Predictions of a model fitted to DFT (not first-principles results).

* Ga4Mn6YSb (P6/mmm): ML-DFT-r2SCAN electron-phonon resistivity at 300 K 59 micro-ohm cm
* AgPr2Si3 (Imm2): ML-DFT-r2SCAN electron-phonon resistivity at 300 K 36.5 micro-ohm cm
* Au2Nb3 (I4/mmm): ML-DFT-r2SCAN electron-phonon resistivity at 300 K 27.3 micro-ohm cm
* V2Nb (Fd-3m): ML-DFT-r2SCAN electron-phonon resistivity at 300 K 90 micro-ohm cm
* Ga3Mn3Mg4 (Pmna): ML-DFT-r2SCAN electron-phonon resistivity at 300 K 65 micro-ohm cm
* Ni2RuSi3 (Pmm2): ML-DFT-r2SCAN electron-phonon resistivity at 300 K 17.1 micro-ohm cm
* AlMo2TiC2 MAX phase: ML-DFT-r2SCAN electron-phonon resistivity at 300 K 50 micro-ohm cm
* SnAuHf (P6_3mc): ML-DFT-r2SCAN electron-phonon resistivity at 300 K 83 micro-ohm cm
* In2Ga (P6_3/mmc): ML-DFT-r2SCAN electron-phonon resistivity at 300 K 14.3 micro-ohm cm
* Nb3Zr6Ge (Cmcm): ML-DFT-PBEsol electron-phonon resistivity at 300 K 148 micro-ohm cm
* BiSc13Se4S5 (P1): ML-DFT-PBEsol electron-phonon resistivity at 300 K 128 micro-ohm cm
* Ca8FeCo7Si8 (Pmma): ML-DFT-PBEsol electron-phonon resistivity at 300 K 56 micro-ohm cm